These calculated values have been blurred a little, so none is exact

Task: estimate the approximate HSE06 result for a Ga substitutional adjacent to a Sn substitutional in c-silicon (remark: Ga_Si–Sn_Si(+1) may not be converged).
Answer: transition level ε(+/0) measured from the VBM -0.41 eV

Q: What does approximate HSE06 give for C at the O position adjacent to Zr at the Si position in alpha-quartz silica (remark: C_O–Zr_Si(-2) has rearranged away from the named sites)?
A: The complex binding energy for C<sub>O</sub><sup>2-</sup> + Zr<sub>Si</sub><sup>0</sup> → (C<sub>O</sub>–Zr<sub>Si</sub>)<sup>2-</sup> (positive means attraction) is 0.71 eV.

Q: What does approximate HSE06 give for Hf at the La position adjacent to Zr at the La position in hexagonal lanthanum oxide [P-3m1, No. 164]?
A: The complex binding energy for E<sub>F</sub> = E<sub>v</sub> + E<sub>g</sub>/2 (positive means attraction) is 0.15 eV.

Task: estimate the approximate HSE06 result for F at the O position adjacent to Ti at the Mg position in periclase (magnesium oxide).
Answer: transition level ε(2+/+) measured from the VBM 4.43 eV

Q: What does approximate HSE06 give for Al at the Ga position adjacent to Al at the Ga position in beta-gallium oxide [C2/m, No. 12]?
A: The complex binding energy for E<sub>F</sub> = E<sub>v</sub> + E<sub>g</sub>/2 (positive means attraction) is 0.05 eV.

Q: What does approximate HSE06 give for a missing O atom adjacent to a H interstitial in ferroelectric orthorhombic hafnium oxide (remark: the atom fills the vacancy)?
A: The complex binding energy for v<sub>O</sub><sup>0</sup> + H<sub>i</sub><sup>+</sup> → (v<sub>O</sub>–H<sub>i</sub>)<sup>+</sup> (positive means attraction) is 2.46 eV.

Q: What does approximate HSE06 give for Be at the Ga position adjacent to a missing Ga atom in wurtzite gallium nitride [P6<sub>3</sub>mc, No. 186] (remark: Be_Ga–v_Ga can rearrange into a lower defect)?
A: The transition level ε(2-/3-) measured from the VBM is 2.3 eV.

Task: estimate the approximate HSE06 result for F at the O position adjacent to Mg at the Al position in rhombohedral lanthanum aluminate.
Answer: complex binding energy for F<sub>O</sub><sup>+</sup> + Mg<sub>Al</sub><sup>+</sup> → (F<sub>O</sub>–Mg<sub>Al</sub>)<sup>2+</sup> (positive means attraction) -0.43 eV

Task: estimate the approximate HSE06 result for a N substitutional adjacent to a N substitutional in diamond-cubic germanium [Fd-3m, No. 227].
Answer: complex binding energy for N<sub>Ge</sub><sup>0</sup> + N<sub>Ge</sub><sup>0</sup> → (N<sub>Ge</sub>–N<sub>Ge</sub>)<sup>0</sup> (positive means attraction) 1.67 eV

Task: estimate the approximate HSE06 result for Ag at the Cd position adjacent to a missing Cd atom in zinc-blende cadmium telluride (remark: Ag_Cd–v_Cd can rearrange into a lower defect).
Answer: transition level ε(-/2-) measured from the VBM 0.73 eV

Q: What does approximate HSE06 give for W on Hf's site next to a vacancy of O in HfZrO4 [Pc] (an ordered alloy)?
A: The complex binding energy for W<sub>Hf</sub><sup>2+</sup> + v<sub>O</sub><sup>2+</sup> → (W<sub>Hf</sub>–v<sub>O</sub>)<sup>4+</sup> (positive means attraction) is 0.12 eV.

Task: estimate the approximate HSE06 result for F on C's site next to N on C's site in 4H-SiC [P63mc].
Answer: complex binding energy for F<sub>C</sub><sup>+</sup> + N<sub>C</sub><sup>+</sup> → (F<sub>C</sub>–N<sub>C</sub>)<sup>2+</sup> (positive means attraction) 0.09 eV

Q: What does approximate HSE06 give for Cl at the O position adjacent to Hf at the Al position in alpha-alumina (remark: Cl_O–Hf_Al(0) has rearranged away from the named sites; the host may rearrange around Cl_O–Hf_Al(0))?
A: The complex binding energy for Cl<sub>O</sub><sup>+</sup> + Hf<sub>Al</sub><sup>-</sup> → (Cl<sub>O</sub>–Hf<sub>Al</sub>)<sup>0</sup> (positive means attraction) is 1.17 eV.

Q: What does approximate HSE06 give for Si on Ga's site next to interstitial H in zinc-blende GaAs [F-43m]?
A: The transition level ε(2+/0) measured from the VBM is 0.08 eV.

Q: What does approximate HSE06 give for C on O's site next to interstitial H in monoclinic ZrO2 [P21/c]?
A: The complex binding energy for C<sub>O</sub><sup>0</sup> + H<sub>i</sub><sup>+</sup> → (C<sub>O</sub>–H<sub>i</sub>)<sup>+</sup> (positive means attraction) is 1.78 eV.

Q: What does approximate HSE06 give for Sb at the Ge position adjacent to a missing O atom in tetragonal germanium dioxide?
A: The transition level ε(3+/+) measured down from the CBM is 2.32 eV.

Q: What does approximate HSE06 give for Cd on Ga's site next to a vacancy of Ga in zinc-blende GaP [F-43m] (remark: Cd_Ga–v_Ga(0) can rearrange into a lower defect; the host may rearrange around Cd_Ga–v_Ga(0); Cd_Ga–v_Ga can rearrange into a lower defect; v_Ga can rearrange into a lower defect)?
A: The complex binding energy for neutral pair from neutral constituents (positive means attraction) is 1.35 eV.

Task: estimate the approximate HSE06 result for Al at the Zn position adjacent to Al at the Zn position in sphalerite (zinc sulfide).
Answer: complex binding energy for Al<sub>Zn</sub><sup>+</sup> + Al<sub>Zn</sub><sup>+</sup> + 2 e⁻ → (Al<sub>Zn</sub>–Al<sub>Zn</sub>)<sup>0</sup> (positive means attraction) 0.21 eV

Task: estimate the approximate r2SCAN result for diffusion of interstitial Ru in rhombohedral lithium tantalate [R3c, No. 161] (q=+4, unpaired electrons: 2) (remark: In r2SCAN the search met a form with two or more host atoms on other elements' sites, 1.9 eV under the path's top).
Answer: migration barrier for 3D diffusion 3.16 eV

Q: What does approximate r2SCAN give for diffusion of interstitial As in bulk 2H-tungsten diselenide [P6<sub>3</sub>/mmc, No. 194] (q=0, unpaired electrons: 1)?
A: The E<sub>m</sub> in the (0 0 1) plane is 1.15 eV.

Task: estimate the approximate r2SCAN result for v<sub>O</sub>-mediated S<sub>O</sub> diffusion in bixbyite indium oxide [Ia-3, No. 206] (q=+2).
Answer: migration barrier for 3D diffusion 2.73 eV

Task: estimate the approximate HSE06 result for Mg at the Zn position adjacent to a missing Zn atom in IGZO [P2/m, No. 10] (ordered alloy phase) (remark: the host may rearrange around Mg_Zn–v_Zn(+1); a lower state of Mg_Zn–v_Zn(+1) may be missing; the host may rearrange around v_Zn(+1); a lower state of v_Zn(+1) may be missing).
Answer: complex binding energy for Mg<sub>Zn</sub><sup>0</sup> + v<sub>Zn</sub><sup>+</sup> → (Mg<sub>Zn</sub>–v<sub>Zn</sub>)<sup>+</sup> (positive means attraction) 0.53 eV

Task: estimate the approximate HSE06 result for C on N's site next to a vacancy of B in h-BN [P63/mmc] (remark: C_N–v_B can rearrange into a lower defect; v_B can rearrange into a lower defect).
Answer: complex binding energy for C<sub>N</sub><sup>-</sup> + v<sub>B</sub><sup>-</sup> → (C<sub>N</sub>–v<sub>B</sub>)<sup>2-</sup> (positive means attraction) -0.08 eV

Task: estimate the approximate HSE06 result for Be on B's site next to Si on As's site in cubic BAs [F-43m].
Answer: transition level ε(-/2-) measured down from the CBM 0.75 eV

Task: estimate the approximate HSE06 result for a N substitutional adjacent to a C self-interstitial in cubic diamond (carbon).
Answer: complex binding energy for N<sub>C</sub><sup>0</sup> + C<sub>i</sub><sup>-</sup> → (N<sub>C</sub>–C<sub>i</sub>)<sup>-</sup> (positive means attraction) 5.83 eV

Q: What does approximate HSE06 give for La at the Sr position adjacent to a missing Sr atom in antiferrodistortive strontium titanate (remark: sensitive to the host's soft mode; the perfect host can distort, which the reference lacks; La_Sr–v_Sr(+1) has rearranged away from the named sites; the host may rearrange around La_Sr–v_Sr(+1); the host may rearrange around v_Sr(0))?
A: The complex binding energy for La<sub>Sr</sub><sup>+</sup> + v<sub>Sr</sub><sup>0</sup> → (La<sub>Sr</sub>–v<sub>Sr</sub>)<sup>+</sup> (positive means attraction) is -0.13 eV.

Task: estimate the approximate HSE06 result for Ga on Al's site next to Si on Al's site in wurtzite AlN [P63mc].
Answer: complex binding energy for Ga<sub>Al</sub><sup>0</sup> + Si<sub>Al</sub><sup>-</sup> → (Ga<sub>Al</sub>–Si<sub>Al</sub>)<sup>-</sup> (positive means attraction) 0.19 eV

Task: estimate the approximate r2SCAN result for diffusion of interstitial Cr in zircon-type ZrSiO<sub>4</sub> [I4<sub>1</sub>/amd, No. 141] (q=+3, unpaired electrons: 3).
Answer: migration barrier E<sub>m</sub> in the [0 0 1] direction 1.1 eV

Q: What does approximate r2SCAN give for v<sub>W</sub>-mediated Cr<sub>W</sub> diffusion in bcc tungsten [Im-3m, No. 229] (remark: The final single points moved r2SCAN's barrier by +0.25 eV, so it depends on the k-points, or on which electronic state a run finds)?
A: The migration barrier for 3D diffusion is 2.12 eV.

Task: estimate the approximate r2SCAN result for diffusion of interstitial Cu in garnet YAG [Ia-3d, No. 230] (q=+1).
Answer: migration barrier for 3D diffusion 0.51 eV

Task: estimate the approximate HSE06 result for N at the S position adjacent to Nb at the W position in tungstenite (tungsten disulfide) [P6<sub>3</sub>/mmc, No. 194].
Answer: complex binding energy for neutral pair from neutral constituents (positive means attraction) 0.25 eV

Q: What does approximate HSE06 give for Al at the Sn position adjacent to a missing O atom in rutile tin dioxide [P4<sub>2</sub>/mnm, No. 136] (remark: at or just beyond a band edge in HSE06)?
A: The donor ionization energy (+/0) is 0.29 eV.